{"compound": "Sn(100) on BaO-ended BaTiO3(001) (cubic perovskite structure)", "method": "ML-r²SCAN+rVV10", "remark": "this method failed a lab check", "work of separation [J/m²]": 0.49}
{"compound": "La₂Ni₂Bi", "space_group": "P4/mbm", "method": "ML-r²SCAN+rVV10", "plasma frequency [eV]": 3.43}